Be2TlNa2F7 (110) surface [P-42_1m], from the bulk band edges
functional: ML-hybrid DFT (HSE06)
ionization potential: 7.87 eV

VInPbCl6 [P312]
functional: ML-r²SCAN+U
energy of formation: -1.32 eV per atom

orthorhombic MgTi2O5(110)/orthorhombic SnWO4(010) stack, fit 2
functional: ML-r²SCAN+rVV10 with HSE06 band edges
valence offset (film less substrate): -2.26 eV

Ba3LaAlGeO8 [P21/m]
functional: ML-hybrid DFT (HSE06)
estimated band gap: 5.63 eV

TiPO3F [P2_1/c], interstitial Ti
functional: ML-DD-RSH-CAM
remark: further charges may be stable
transition level above valence band (0/-1): 4.58 eV

crystalline NbN on amorphous SiO2
functional: ML-DFT (r2SCAN)
remark: a learned potential made the glass
unrelaxed work of separation: 1.10 J/m²

Sn13Y5 [Immm]
functional: ML-DFT (r2SCAN)
energy of formation: -0.50 eV per atom

Ca3Ge4Si2 [C2/m], (110) surface
functional: ML-DFT (r2SCAN)
surface energy: 0.66 J/m²

amorphous Si55Mg36Al9 oxide
functional: ML-r²SCAN+rVV10
remark: a learned potential made the glass
formation energy: -3.00 eV/atom

cobalt (Co) [P6_3/mmc], dilute substitutional N atom
functional: ML-r²SCAN+rVV10
heat of solution from its element: 1.95 eV

FeCoRh4 [P4/mmm]
functional: ML-DFT (r2SCAN)
resistivity at 300 K: 11.9 μΩ cm

tetragonal In(101) on tetragonal Cu2CdGeSe4(103)
functional: ML-r²SCAN+rVV10 with HSE06 band edges
remark: this method failed a lab check
electron barrier: 0.12 eV